Estimates, from a fitted model

For each compound: ML-estimated thermal conductivity [W/(m K)]; ML-estimated melting point [K]; ML-estimated bulk modulus B [GPa]
RhBiP (No. 14) | 8 1316 130
IrLa<sub>3</sub> | 1.3 1214 43
BaMgSe2 | 1.4 1611 43
GdErS<sub>3</sub> | 1.3 1836 80
Fe<sub>3</sub>Ge<sub>2</sub>Se<sub>6</sub> | 3.1 1111 41
CsN<sub>2</sub>V (No. 122) | 5.9 1538 74
Sn0.99Pb0.01O2 | 78 2156 210
LiSiAsO₅ | 4.6 1285 100
Fe0.4Al0.6F3 | 5.3 1062 37
SnBTe<sub>3</sub> | 1.1 827 29
Sn<sub>0.19</sub>Ge<sub>0.81</sub>Se | 0.78 795 35
CaH4SeO6 | 1.4 712 40
Al<sub>0.6</sub>B<sub>0.4</sub>N | 25 1931 230
Eu<sub>2</sub>Ti<sub>4</sub>O<sub>11</sub> | 3.1 1990 170
Ho3SbSe3 | 1.6 2075 57
H<sub>4</sub>Nb<sub>6</sub>SBr<sub>2</sub> | 8.0 1262 90
Zr<sub>1.12</sub>Ir<sub>0.392</sub>Rh<sub>0.588</sub>Sb<sub>0.9</sub> | 6.8 1960 140
Ba<sub>5</sub>Fe<sub>3</sub>Ag<sub>3</sub>SeS<sub>10</sub> | 1.1 1391 48
ZnGePAs (No. 122) | 11 1151 74
GdSc<sub>7</sub>Al<sub>10</sub>O<sub>27</sub> | 5.9 2113 210
HoSbPt | 3.0 2014 130
Al<sub>2</sub>Co | 32 1435 130
cubic KCaCl<sub>3</sub> | 2.0 1000 25
AlSI | 2.0 951 14